Estimates, from a fitted model

Columns: ML-estimated volume per atom [Å³/atom]; ML-estimated Debye temperature [K]; ML-estimated thermal conductivity λ [W/(m K)]; ML-estimated formation enthalpy [eV per atom]; ML-estimated fusion temperature [kelvins]
K2Na14Te3Se14, 28 200 0.55 -0.95 820
AuF, 17.4 110 2.0 -0.55 577
TlBiAs2O7, 15.2 270 1.3 -1.35 1092
Cd2Ga2Se5, 25 200 1.8 -0.71 1186
O5Se4, 17.1 210 2.8 -0.70 517
Li8SrP2C2S2O4, 13.7 440 1.8 -1.68 1170
Ba2TbTeO6, 15.0 440 2.8 -2.86 2344
InAg3P6O18, 13.1 370 1.7 -2.07 1034
tetragonal Ba4Mn2O4I5 (I4/m, No. 87), 29 160 1.4 -2.28 1301
BaPr2CdS5, 25 260 0.9 -2.04 1665
DyCoGa5, 17.2 370 37 -0.45 1299
Cs2HgGe3Se8, 31 140 0.46 -0.64 881
PbSn4Fe, 23 200 9 -0.02 723
K2PtO2, 17.0 290 2.9 -1.27 1280
BaBi, 42 140 3.8 -1.05 1361
Ba2SiSe2O2, 23 230 1.3 -2.58 1524
Fe2Pd3F8, 13.3 290 3.8 -1.79 1019
Re2Cl7N, 24 150 1.5 -0.61 498
monoclinic AgH4V6NO2 (P21/c, No. 14), 9.4 510 6.2 -0.89 1437
VFe2B, 9.8 680 35 -0.39 1969
tetragonal MgZn12 (I4/mmm, No. 139), 15.4 330 59 -0.07 780
Lu2Hg2Te2Se3, 29 150 0.70 -1.08 1348
ErCoTe2ClO6, 16.0 270 1.3 -1.83 1194
Rb2Pt0.25Rh0.75Te2, 36 140 0.68 -0.82 958